Surrogate-model predictions

[ML-r2SCAN] SiC in F-43m, Cd_C bound to a nearest-neighbour C vacancy carrying total charge +2, 3C: migration barrier = 4.85 eV
[surrogate HSE06] hexagonal GaN, complex of an extra, interstitial carbon atom and a nitrogen interstitial (remark: shallow levels aren't counted): transition level above valence band (0/-1) = 2.83 eV
[ML-estimated HSE06] ferroelectric orthorhombic HfO2, Te on O's site next to interstitial C (remark: shallow levels aren't counted): ε(+8/+6) referenced to the valence band edge = 0.52 eV
[ML-predicted HSE06] crystalline InGaZnO4, with Ga and Zn ordered in rows, N_O-Zr_Zn pair: pair binding energy at total charge +1 = 1.13 eV
[ML-predicted HSE06] diamond cubic Si, nearest-neighbor pair of a Fe interstitial and a Cu_i interstitial: binding energy (positive if they attract) (Cu_i(+1) + Fe_i(+1) → Cu_i–Fe_i(+2)) = -0.13 eV
[ML-estimated HSE06] bixbyite Sc2O3, diffusing As interstitials [-1]: migration barrier = 1.19 eV
[ML-estimated HSE06] bixbyite Y2O3, substitutional Cd on the Y site next to substitutional Ge on the Y site (remark: shallow levels aren't counted): -2/-3 charge-state transition energy above the VBM = 5.37 eV
[ML-predicted r2SCAN] CdTe in F-43m, Sn atom at an interstitial site, q = +1, zinc-blende: hopping barrier for long-range diffusion = 0.69 eV